Surrogate-model predictions

We ran surrogate HSE06 on the nearest-neighbour configuration of Al substituting for Si and a single As atom replacing N in β-Si3N4 and found that its pair binding energy at total charge 0 is 0.81 eV.

When Li substituting for Zr adjacent to Sc at a site normally held by Zr in monoclinic ZrO2 (P21/c) is calculated with ML-predicted HSE06, the neutral-state association energy is 0.94 eV.

We ran surrogate HSE06 on a nearest-neighbor pair of tin at a hafnium site and magnesium on the hafnium site in HfO2 (Pca21) and found that its energy gain upon Mg_Hf(-2) + Sn_Hf(0) → Mg_Hf–Sn_Hf(-2) is 0.12 eV.

We ran ML-HSE06 on Mn at an interstitial site next to Sb occupying one Ge site in quartz-type GeO2 and found that its neutral complex dissociation energy is 1.13 eV.

When Sn on Si's site next to Sr on Si's site in α-quartz SiO2 (P3221) is calculated with surrogate HSE06, the fixed-charge binding energy (q = -2) is 0.04 eV.

When Br occupying one O site immediately neighbouring the V_Al defect in rhombohedral LaAlO3 is calculated with ML-estimated HSE06, the binding energy of the pair in charge state +2 is 2.86 eV.

When the K_Ga substitutional defect and a single O vacancy on neighbouring sites in β-Ga2O3 (C2/m) is calculated with estimated HSE06, the association energy for K_Ga(0) + v_O(+2) → K_Ga–v_O(+2) is 1.86 eV.

When a nearest-neighbor pair of interstitial Mn and Cl substituting for C in 4H-SiC is calculated with ML-HSE06, the binding energy (positive if they attract) (Cl_C(+1) + Mn_i(0) → Cl_C–Mn_i(+1)) is 1.24 eV.